glassy Se-Sb-As-Si (11 at.% Sb, 6 at.% As and 2 at.% Si, balance Se) by ML-r²SCAN+D3 (remark: a learned potential made the glass) → predicted band gap E_g excluding band-tail states 1.35 eV
amorphous As68Ta32 oxide by ML-r²SCAN (remark: a learned potential made the glass) → predicted gap with tail states 3.44 eV
glassy Si-Al-O (cation ratio Si:Al = 85:15) by ML-HSE (remark: a learned potential made the glass) → predicted gap with tail states 6.17 eV
glassy Se-Te-As-Si (22 at.% Te, 16 at.% As and 9 at.% Si, balance Se) by ML-r²SCAN+D3 (remark: a learned potential made the glass) → predicted band gap E_g excluding band-tail states 1.46 eV
amorphous Mg43As34Al23 oxide by ML-r²SCAN (remark: a learned potential made the glass) → predicted gap with tail states 3.60 eV
glassy lanthanum silicon tantalum oxide (La0.63Si0.21Ta0.16O1.765) by ML-HSE (remark: a learned potential made the glass) → predicted gap with tail states 5.26 eV
glassy Si26.5Al13O36.3N24.2 by ML-HSE (remark: a learned potential made the glass) → predicted gap with tail states 4.53 eV
glassy Si-Ta-La-O (cation ratio Si:Ta:La = 80:14:6) by ML-r²SCAN (remark: a learned potential made the glass) → predicted gap with tail states 4.24 eV
amorphous Al42Sc34As24 oxide by ML-r²SCAN (remark: a learned potential made the glass) → predicted gap with tail states 3.86 eV
glassy Se-Si-Ga (19 at.% Si and 10 at.% Ga, balance Se) by ML-HSE (remark: a learned potential made the glass) → predicted band gap E_g excluding band-tail states 2.43 eV
glassy aluminum silicon tantalum oxide (Al0.56Si0.37Ta0.07O1.755) by ML-HSE (remark: a learned potential made the glass) → predicted gap with tail states 5.38 eV
glassy silicon magnesium oxide (Si0.51Mg0.49O1.51) by ML-r²SCAN (remark: a learned potential made the glass) → predicted gap with tail states 4.26 eV